Ca₆PdCu intermetallic (space group I4/mmm) / ML-r2SCAN / reflectance (633 nm) 77 %
LaRhIrSnSb (space group Cm) / ML-r2SCAN / reflectance (633 nm) 48 %
Ca3Y3Mg4ZnSn (space group P4mm) / ML-r2SCAN / reflectance (633 nm) 55 %
Sr₂WAu₃Sb₄ (strontium tungsten gold antimonide) (space group P4̄m2) / ML-r2SCAN+rVV10 / reflectance (633 nm) 47 %